# Neural-network predictions for possibly hypothetical materials (not calculations)

LiBSe2 (space group I-42d), interstitial H, in the growth that favours it most
functional: ML-r2SCAN with HSE06 band edges
remark: further charges may be stable
defect formation energy E^f for a mid-gap Fermi level: 1.86 eV

GdHIF (space group R-3m, No. 166), iodine vacancy, at the chemical potential limit most favorable to the defect
functional: ML-r2SCAN with HSE06 band edges
remark: further charges may be stable
defect formation energy E^f for a mid-gap Fermi level: 0.89 eV

CdGa4As4Se (space group R3m), Si on As's site, in the growth that favours it most
functional: ML-r2SCAN with HSE06 band edges
remark: further charges may be stable
defect formation energy E^f for a mid-gap Fermi level: 0.47 eV

AgInTeS (space group Cc, No. 9), tin substitutional on indium, at the chemical potential limit most favorable to the defect
functional: ML-r2SCAN+rVV10 with HSE06 band edges
remark: further charges may be stable
defect formation energy E^f for a mid-gap Fermi level: 0.39 eV

K6Ba2SrTe6 (space group R-3, No. 148), interstitial magnesium, at the chemical potential limit most favorable to the defect
functional: ML-r2SCAN with HSE06 band edges
remark: further charges may be stable
defect formation energy E^f for a mid-gap Fermi level: 0.58 eV

PtCOI2 (space group C2/c, No. 15), boron substitutional on carbon
functional: an ML model of the study of a defect (r2SCAN+rVV10, against HSE06's band edges, with one trapped carrier's self-interaction removed)
remark: further charges may be stable
mid-gap defect formation energy in the most favourable chemical-potential limit: 2.48 eV

Sb2O3 (space group C2/m), O on Sb's site, in the growth that favours it most
functional: ML-r2SCAN+rVV10 with HSE06 band edges
remark: further charges may be stable
defect formation energy E^f for a mid-gap Fermi level: 2.90 eV

α-hafnium tungstate, vanadium substitutional on hafnium, at the chemical potential limit most favorable to the defect
functional: ML-r2SCAN with HSE06 band edges
remark: further charges may be stable
defect formation energy E^f for a mid-gap Fermi level: 1.25 eV

CaP2O6 (space group Cc), Er on Ca's site, in the growth that favours it most
functional: ML-r2SCAN with HSE06 band edges
remark: further charges may be stable
defect formation energy E^f for a mid-gap Fermi level: 0.63 eV

Ag2CdGeSe4 (space group I-42m), Al on Ge's site, in the growth that favours it most
functional: ML-r2SCAN+rVV10 with HSE06 band edges
remark: further charges may be stable
defect formation energy E^f for a mid-gap Fermi level: 0.42 eV

Cu2ZnGeSe4 (space group I-42m), Sb on Ge's site, in the growth that favours it most
functional: ML-r2SCAN with HSE06 band edges
remark: further charges may be stable
defect formation energy E^f for a mid-gap Fermi level: 1.08 eV

SrZnPF (space group P4/nmm), C on P's site, in the growth that favours it most
functional: ML-r2SCAN with HSE06 band edges
remark: further charges may be stable
defect formation energy E^f for a mid-gap Fermi level: 2.60 eV